A fitted model's guesses.

## YbScC₆N₁₀ (P2₁/c)
ML-r²SCAN+rVV10 results
remark: without LO-TO splitting
highest-frequency Γ mode without LO–TO splitting: 2330 cm⁻¹

## Ce14AlCu4Se2O38 (P1)
ML-r²SCAN+U results
remark: without LO-TO splitting
highest-frequency Γ mode without LO–TO splitting: 749 cm⁻¹

## K₂TiF₅ (Pnma)
ML-r²SCAN+U+rVV10 results
remark: without LO-TO splitting
highest-frequency Γ mode without LO–TO splitting: 583 cm⁻¹

## Cu(TaI₆)I (Imma)
ML-r2SCAN results
remark: without LO-TO splitting
highest-frequency Γ mode without LO–TO splitting: 217 cm⁻¹